Values estimated by a neural network for materials that may not exist:

[ML-r2SCAN+rVV10] CuZn(110) on MgB-ended MgB2(10−14) (aluminium diboride structure) (remark: this method failed a lab check): work of separation = 2.23 J/m²
[ML-r²SCAN] La in P63/mmc, dilute-limit Se incorporation: heat of solution from its element = -2.59 eV
[an ML model of the study of adsorption in HSE06+D4 (starting from r2SCAN's structures)] Ac5GeSe4(10-110) surface in R-3m: adsorption energy of O by HSE06+D4 = -1.61 eV
[ML-r2SCAN, quasi-harmonic to first order] CuNiGa in Pnma: mean linear thermal expansion at 300 K by r2SCAN = 15.0 10⁻⁶/K